| compound | symmetry | method | reflectance (λ = 633 nm) [%] |
|---|---|---|---|
| MnFeSn | P4/nmm | ML-r2SCAN | 56 |
| Cr3Rh4Ge | P4/mmm | ML-r2SCAN | 61 |